| crystal | functional | remark | work of separation [J/m²] |
|---|---|---|---|
| Pt (100)/CdTe (110) junction | ML-r2SCAN+rVV10 | this method failed a lab check | 2.11 |
| R-3c Ga2O3(01-12) on P-62m Pd2Si(0001) | ML-r2SCAN+rVV10 | this method failed a lab check | 1.74 |
| NiTe₂ (0001)/ZrAl₃ (001) junction | ML-r2SCAN+rVV10 | this method failed a lab check | 1.63 |
| Co₂AlSi₂ (011̄1)/LaP (100) junction, fit 2 | ML-r2SCAN+rVV10 | this method failed a lab check | 1.58 |
| hexagonal Co (101̄0)/Y₃TaO₇ (100) junction | ML-r2SCAN+rVV10 | this method failed a lab check | 1.49 |
| FeNi₃ (111)/Gd₂O₃ (110) junction | ML-r2SCAN+rVV10 | this method failed a lab check | 1.43 |
| C2/m Pt3Si(11-1) on R3m GeTe(11-20) | ML-r2SCAN+rVV10 | this method failed a lab check | 1.79 |
| δ-NbN (100)/Ba₂ZrO₄ (001) junction | ML-r2SCAN+rVV10 | this method failed a lab check | 0.92 |
| SrSb₂O₆ (101̄2)/ZrSe₃ (001) junction | ML-r2SCAN+rVV10 | this method failed a lab check | 0.31 |
| Sn (100)/TiSi₂ (111) (Fddd) junction | ML-r2SCAN+rVV10 | this method failed a lab check | 1.32 |
| YB₆ (111)/Ba₄Ta₂O₉ (0001) junction | ML-r2SCAN+rVV10 | this method failed a lab check | 0.45 |
| Cu₂ZnSiS₄ (110)/Sr₂ZnN₂ (001) junction | ML-r2SCAN+rVV10 | this method failed a lab check | 0.88 |
| Pnma LaYO3(100) on P21/m V2O5(001) | ML-r2SCAN+rVV10 | this method failed a lab check | 0.76 |
| Co₂Si (100)/BaMoO₄ (101) junction, fit 2 | ML-r2SCAN+rVV10 | this method failed a lab check | 1.16 |
| P63/mmc Ru(10-10) on P6/mmm MgB2(10-11), fit 3 | ML-r2SCAN+rVV10 | this method failed a lab check | 3.92 |
| cubic CdS (110)/ThNi₂ (101̄1) junction | ML-r2SCAN+rVV10 | this method failed a lab check | 1.97 |
| KMgF₃ (100)/MgO (100) junction | ML-r2SCAN+rVV10 | this method failed a lab check | 1.45 |
| hexagonal La (0001)/Ir₂P (100) junction | ML-r2SCAN+rVV10 | this method failed a lab check | 4.65 |
| TiW (100) [bcc (100)]/PtAs₂ (110) junction | ML-r2SCAN+rVV10 | this method failed a lab check | 3.56 |
| FeNi₃ (100)/CdP₂ (010) junction | ML-r2SCAN+rVV10 | this method failed a lab check | 2.45 |
| ErSb (100)/AgGaSe₂ (101) junction | ML-r2SCAN+rVV10 | this method failed a lab check | 0.67 |
| SrRuO₃ (010)/TiRu (100) junction | ML-r2SCAN+rVV10 | this method failed a lab check | 5.79 |
| P63/mcm Ti5Si3(0001) on P-4m2 CdZnTe2(112) [zincblende (110)] | ML-r2SCAN+rVV10 | this method failed a lab check | 1.83 |
| Cs₂P₃ (001)/PdSe₂ (001) junction | ML-r2SCAN+rVV10 | this method failed a lab check | 0.39 |
| IrO₂ (100)/CoAl (110) junction, fit 2 | ML-r2SCAN+rVV10 | this method failed a lab check | 3.75 |
| NbP (001)/ZnTe (110) junction | ML-r2SCAN+rVV10 | this method failed a lab check | 2.12 |
| Fm-3m NaCl(110) on C2/m Pd3Sn4(20-1), fit 2 | ML-r2SCAN+rVV10 | this method failed a lab check | 0.49 |
| Fm-3m CaS(100) on Im-3m W(110) | ML-r2SCAN+rVV10 | this method failed a lab check | 1.45 |
| P63mc AlN(11-20) on I-4 Cu2ZnGeTe4(001) | ML-r2SCAN+rVV10 | this method failed a lab check | 1.08 |
| SnTe (110)/CaMnO₃ (010) junction | ML-r2SCAN+rVV10 | this method failed a lab check | 1.49 |
| PtP₂ (100)/Zr₃GeO₈ (001) junction | ML-r2SCAN+rVV10 | this method failed a lab check | 1.27 |
| Pnnm CaBr2(100) on P212121 BaSnO3(001), fit 2 | ML-r2SCAN+rVV10 | this method failed a lab check | 0.66 |